Estimates for ideal, clean interfaces

La (0001) (P6$_{3}$/mmc) on Pa (101) (I4/mmm) by ML-estimated r2SCAN+rVV10 -> ideal work of separation (W$_{sep}$) 2.55 J/m2
I4/mmm Gd2BiO2(001) on Cmcm ZrSi2(010) by ML-estimated r2SCAN+rVV10 -> ideal work of separation (W$_{sep}$) 2.71 J/m2
P21/c NdS2(010) on P42/nmc HfO2(001) by ML-estimated r2SCAN+rVV10 -> ideal work of separation (W$_{sep}$) 0.9 J/m2
V$_{2}$B$_{3}$ (010) (Cmcm) on Mo$_{3}$Al$_{2}$C (100) (P4$_{1}$32) by ML-estimated r2SCAN+rVV10 -> ideal work of separation (W$_{sep}$) 5.57 J/m2
SrUO$_{4}$ (01$\bar{1}$2) (R$\bar{3}$m) on TlBiTe$_{2}$ (0001) (R$\bar{3}$m) by ML-estimated r2SCAN+rVV10 -> ideal work of separation (W$_{sep}$) 0.31 J/m2
NdMg$_{2}$ (110) (Fd$\bar{3}$m) on RbBr (110) (Fm$\bar{3}$m) by ML-estimated r2SCAN+rVV10 (remark: this method failed a lab check: work of separation) -> ideal work of separation (W$_{sep}$) 0.49 J/m2
IrGe (001) (Pnma) on MoC (10$\bar{1}$0) (P$\bar{6}$m2) by ML-estimated r2SCAN+rVV10 -> ideal work of separation (W$_{sep}$) 3.2 J/m2
FeNi$_{3}$ (111) (Pm$\bar{3}$m) on PdCoO$_{2}$ (01$\bar{1}$5) (R$\bar{3}$m) by ML-estimated r2SCAN+rVV10 -> ideal work of separation (W$_{sep}$) 2.43 J/m2